Formula & Space group & Case & Theory & Remark & Result \\
\hline
AgSnF6 & P-1 & - & ML-DFT (PBEsol) & - & ΔE$_f$ -1.95 eV/atom \\
melt-quenched amorphous S$_{0.44}$Se$_{0.42}$In$_{0.14}$ & - & - & ML-r²SCAN+rVV10 & a learned potential made the glass & per-atom formation energy -0.11 eV/atom \\
Be (0001)–HfGeO$_4$ (001) interface & - & - & ML-r²SCAN+rVV10 with HSE06 band edges & - & electron injection barrier 1.72 eV \\
melt-quenched amorphous Ta$_{0.96}$Al$_{0.04}$O$_{2.46}$ & - & - & ML-r2SCAN meta-GGA & a learned potential made the glass & static dielectric constant ε$_0$ 18.3 \\
CuS2 on Si(111), with segregated S & - & - & ML-r2SCAN meta-GGA & - & γ$_{int}$ -0.48 J/m2 \\
cubic Al$_3$Ga$_5$O$_{12}$ & Ia$\bar{3}$d & - & ML-r2SCAN meta-GGA & - & optical dielectric constant calculated with r2SCAN 3.47 \\
KZn(HTeO3)2Br & P2/c & at 300 K & ML-r2SCAN meta-GGA & - & isotopically pure κ$_{ph}$ 1.11 W m⁻¹ K⁻¹ \\
NaI (100) (Fm$\bar{3}$m) grown on RbLaO$_2$ (10$\bar{1}$4) (R$\bar{3}$m), fit 2 & - & - & ML-r²SCAN+rVV10 with HSE06 band edges & - & E$_v$(NaI) - E$_v$(RbLaO$_2$) -0.52 eV \\